formula; symmetry; case; theory; migration barrier [eV]
Cu₇Li₉S₉Sr; P2₁2₁2; interstitial lithium diffusion, ion charge: 1, path: the easiest; ML-r²SCAN on a learned potential's paths; 0.35
MnSiO3; P-1; O migration by the vacancy mechanism, charge: -2, path: the easiest; ML-r²SCAN on a learned potential's paths; 0.75
AsFeP; Pmn2₁; V_P migration, ion charge: -3, path: the easiest; ML-r²SCAN on a learned potential's paths; 1.89
Hg2BeTe3; Cc; Te migration by the interstitial mechanism, path: the easiest; ML-r²SCAN on a learned potential's paths; 0.11
ordered Mg₀.₅Cd₀.₅Se; Pna2₁; interstitial selenium diffusion, path: the easiest; ML-HSE06 on a learned potential's paths; 0.42
CuDy₂O₄; P4/ncc; V_O migration, ion charge: -2, path: the easiest; ML-HSE06 on a learned potential's paths; 0.60
Ba₆O₁₈Te₂Ti₃; Immm; interstitial oxygen diffusion, path: the easiest; ML-HSE06 on a learned potential's paths; 1.04
Ag₃Ga₃O₁₂W₂; Ia3̄d; V_Ga migration, ion charge: 3, path: the easiest; ML-HSE06 on a learned potential's paths; 1.43
Al₂As₄Sr₃; C2/c; V_Sr migration, ion charge: 2, path: the easiest; ML-HSE06 on a learned potential's paths; 0.88
yttrium digermanate; Fdd2; V_Y migration, ion charge: 3, path: the easiest; ML-r²SCAN on a learned potential's paths; 2.12
Ba₃GeO₅; I4/mcm; V_Ba migration, ion charge: 2, path: the easiest; ML-HSE06 on a learned potential's paths; 1.13
Ba₂CaGe₄Pd₄; Cmcm; V_Ba migration, path: the easiest; ML-r²SCAN on a learned potential's paths; 1.02
Lu₆O₁₂Te; R3̄; V_Lu migration, ion charge: 3, path: the easiest; ML-HSE06 on a learned potential's paths; 2.72
FrAs2S4; P-1; Fr migration by the interstitial mechanism, charge: 2, path: the easiest; ML-HSE06 on a learned potential's paths; 0.27
HfMnO₃; P4mm; V_Mn migration, ion charge: 2, path: the easiest; ML-r²SCAN on a learned potential's paths; 1.16
Bi₂O₆Sr; P3̄1m; interstitial oxygen diffusion, path: the easiest; ML-r²SCAN on a learned potential's paths; 1.49
dialuminum tritelluride; R3̄c; V_Te migration, ion charge: -2, path: the easiest; ML-r²SCAN on a learned potential's paths; 1.26
zinc tin diphosphide; I4̄2d; interstitial zinc diffusion, ion charge: 2, path: the easiest; ML-r²SCAN on a learned potential's paths; 0.56
Pt₂Sc₃; P3̄m1; interstitial scandium diffusion, path: the easiest; ML-r²SCAN on a learned potential's paths; 0.63
CSbSc₃; Cmcm; V_C migration, path: the easiest; ML-r²SCAN on a learned potential's paths; 2.72
Se₄SnTa; P1̄; V_Sn migration, ion charge: 2, path: the easiest; ML-HSE06 on a learned potential's paths; 1.07
Ni3GeO; Pm-3m; Ni migration by the interstitial mechanism, charge: 2, path: the easiest; ML-r²SCAN on a learned potential's paths; 0.50
GeNb; Pnma; V_Ge migration, path: the easiest; ML-r²SCAN on a learned potential's paths; 0.58
Li₈Ni₃O₁₆Zr₃; I4/mmm; interstitial lithium diffusion, ion charge: 3, path: the easiest; ML-HSE06 on a learned potential's paths; 0.59
AgCd₂GaO₄; Pmn2₁; interstitial silver diffusion, ion charge: 1, path: the easiest; ML-r²SCAN on a learned potential's paths; 0.09
Ba₃KO₆Ta; R3̄c; V_Ba migration, ion charge: 1, path: the easiest; ML-HSE06 on a learned potential's paths; 1.50
O₆SrWZr; P3̄1c; V_Sr migration, ion charge: 2, path: the easiest; ML-HSE06 on a learned potential's paths; 2.23
Ca₂O; Pn3̄m; interstitial calcium diffusion, ion charge: 1, path: the easiest; ML-r²SCAN on a learned potential's paths; 0.29
Ba3SrSnO6; R-3c; Sn migration by the interstitial mechanism, charge: 2, path: the easiest; ML-r²SCAN on a learned potential's paths; 0.73
Ca4Mn3O10; Cmce; Ca migration by the vacancy mechanism, charge: 2, path: the easiest; ML-HSE06 on a learned potential's paths; 1.49
barium zirconium oxide; P4mm; V_Ba migration, ion charge: 2, path: the easiest; ML-r²SCAN on a learned potential's paths; 4.08
O₈SrZn₇; P3m1; interstitial oxygen diffusion, path: the easiest; ML-r²SCAN on a learned potential's paths; 1.05